Ag8NaRb7O16 in #15 by ML-r2SCAN -> atomisation energy per atom 3.11 eV atom⁻¹